Estimates from a network trained on simulations for known or invented materials (not calculations):

ML-r2SCAN+rVV10 gives Ga0.27Ge0.18Sb0.14Te0.41 glass (remark: a learned potential made the glass) a mass density (ρ) of 5.5 g/cm3.
ML-r2SCAN+rVV10 with HSE06 band edges predicts that P6_3mc MgTe(10-10)/P2_1/m SnTi3O7(001), coincidence cell 2 has a valence band offset E_v(MgTe) − E_v(SnTi3O7) of 1.2 eV.
ML-r2SCAN+rVV10 predicts that P21/m HfTe3(10-1) on Pnma GdGaO3(001) (remark: this method failed a lab check) has an interface separation energy of 0.7 J/m2.
ML-r²SCAN predicts that Ag4GeRh8Si3(001) surface (#123) has a work function φ of 4.2 eV.
an ML model of the study of a defect (r2SCAN, against HSE06's band edges) gives Al on Mg's site in Mg3Te2Se (Imm2) (remark: further charges may be stable) a defect formation energy for a midgap Fermi level, minimized over the allowed atomic chemical potentials of -0.1 eV.
ML-RPBE gives CuPd2V(013) surface (#47) a nitrogen adsorption energy calculated with the RPBE functional of -0.8 eV.
ML-r2SCAN+rVV10 gives C16H14N4O2 (Pmmn) (remark: without LO-TO splitting) a maximum zone-center phonon frequency (no LO-TO splitting) of 3336 cm⁻¹.
ML-r²SCAN predicts that yttrium zinc oxynitride glass (Zn/(Y+Zn) = 0.5, N/(N+O) = 0.11) (remark: a learned potential made the glass) has a static dielectric constant of 17.